Rough figures, taken from calculations and perturbed at random

approximate HSE06 predicts that In on Ga's site next to Si on Ga's site in zinc-blende GaAs (F-43m) has a binding energy (positive if they attract) (In_Ga(0) + Si_Ga(+1) → In_Ga–Si_Ga(+1)) of -0.17 eV.

approximate HSE06 predicts that a Ga monovacancy (VGa) in alpha-gallium(III) nitride has a transition level above valence band (+1/0) of 0.48 eV.

approximate HSE06 predicts that a defect pair of a substitutional Ga impurity at the Ge site and a substitutional Al impurity at the Ge site (GaGe–AlGe) in rutile germanium oxide has a binding energy (positive if they attract) (Fermi level at the conduction band's bottom) of -0.43 eV.

approximate HSE06 gives a defect pair of a substitutional Mg impurity at the Al site and a substitutional Ca impurity at the Al site (MgAl–CaAl) in α-aluminium oxide (R-3c, no. 167) a binding energy (positive if they attract) (Ca_Al(0) + Mg_Al(0) → Ca_Al–Mg_Al(0)) of 1.02 eV.

approximate HSE06 gives Sn on Hf's site next to W on Hf's site in monoclinic HfO2 (P21/c) a transition level above valence band (+2/+1) of 3.34 eV.

approximate HSE06 predicts that Ca on Ga's site next to Hf on Ga's site in β-Ga2O3 (C2/m) has a binding energy (positive if they attract) (Ca_Ga(0) + Hf_Ga(+1) → Ca_Ga–Hf_Ga(+1)) of 0.46 eV.

approximate HSE06 predicts that a defect pair of a substitutional N impurity at the O site and a substitutional C impurity at the O site (NO–CO) in hafnium zirconate (Pc, no. 7) (ordered alloy phase) (remark: the host may rearrange around C_O–N_O(+7); C_O–N_O(+7) may not be converged; C_O–N_O(+5) may not be converged; a level of C_O–N_O may be missing) has a transition level above valence band (+7/+5) of 0.99 eV.

approximate HSE06 gives Al on Si's site next to Al on Si's site in α-quartz SiO2 (P3221) a binding energy (positive if they attract) (Al_Si(0) + Al_Si(0) → Al_Si–Al_Si(0)) of -0.02 eV.

approximate HSE06 gives B on Si's site next to C on Si's site in beta-Si3N4 (P63/m) (remark: some electrons of B_Si–C_Si(-4) may be the host's own; B_Si–C_Si(-4) may not be converged) a transition level above valence band (-3/-4) of 5.9 eV.

approximate HSE06 predicts that a defect pair of a substitutional Te impurity and a substitutional As impurity (TeSi–AsSi) in c-elemental silicon has a transition level below conduction band (+2/+1) of 0.38 eV.

approximate r2SCAN gives migration of the Hf_La–V_La pair in hexagonal lanthanum(III) oxide (P-3m1, no. 164) (doubly negative) a migration barrier (within the (0 0 1) plane) of 1.77 eV.

approximate HSE06 gives a vacancy of Si next to a vacancy of Si in 4H-SiC (P63mc) (remark: v_Si–v_Si(0) can rearrange into a lower defect; v_Si–v_Si(-1) can rearrange into a lower defect; the host may rearrange around v_Si–v_Si(-1)) a transition level above valence band (0/-1) of 1.31 eV.

approximate HSE06 predicts that a defect pair of a substitutional N impurity at the O site and a substitutional F impurity at the O site (NO–FO) in hafnon (hafnium orthosilicate) (remark: F_O–N_O(+5) may not be converged; the host may rearrange around F_O–N_O(+5)) has a binding energy (positive if they attract) (F_O(+1) + N_O(+4) → F_O–N_O(+5)) of -1.48 eV.

approximate HSE06 predicts that a defect pair of a substitutional Si impurity at the Zr site and a substitutional N impurity at the O site (SiZr–NO) in m-zirconium oxide has a transition level below conduction band (+2/-1) of 2.86 eV.